These calculated values have been blurred a little, so none is exact.

The table lists the approximate r²SCAN (VASP, relaxed) segregation energy from the bulk for the C_Si defect coordinated to 2 Ge and 2 Si at site 2 in plane 4 of Si0.5Ge0.5/a-Ti0.62(Si,Ge)0.38 junction sample 1 as about -0.09 eV.
If approximate hybrid DFT (HSE06) is used for v_O-Ge_Y in cubic Y2O3 (Ia-3), the resulting transition level below conduction band (+3/+1) is 3.52 eV.
For Si_Ge-Sb_Ge in diamond-cubic Ge (Fd-3m), the binding energy (positive if they attract) (between neutral defects) at the approximate hybrid DFT (HSE06) level of theory is about -0.43 eV.
Next is N_O-F_O in cubic Y2O3, where approximate hybrid DFT (HSE06) puts the binding energy (positive if they attract) (between neutral defects) at 3.1 eV.
Approximate r²SCAN+rVV10 with HSE06 band edges electron barrier from the lower sheet into the upper for SiH on WSe2: 1.1 eV.
For reference, the approximate r²SCAN (VASP, relaxed, k points: 4) segregation energy from the bulk for the Ga_Si defect coordinated to 1 Ge and 3 Si at site 1 in plane 2 of Si0.5Ge0.5/a-Ti0.62(Si,Ge)0.38 junction sample 3 is -0.3 eV.
Approximate r²SCAN (VASP, relaxed) | P for Si in plane 1 (site 1, with 2 Ti and 3 Si as neighbours) at a contact of amorphous Ti0.50(Si,Ge)0.50 on Si0.5Ge0.5, sample 16 | shift of the electron barrier | -0.1 eV
Approximate hybrid DFT (HSE06) predicts the shift of the band offsets (AlAs less GaAs) for P in place of As at the interface of AlAs on GaAs(001) (1.56×10¹⁴ per cm²) to be about 0.00 eV.
The entry for N_i-Y_Al in wurtzite AlN (P63mc) records the approximate PBE0 transition level above valence band (+2/+1) as about 0.83 eV.
For P6222 NbSi2(10-11) on R-3m KLuS2(0001) (remark: this method failed a lab check: a barrier's change between two metals on one substrate), the approximate r²SCAN+rVV10 with HSE06 band edges electron barrier is 3.3 eV.
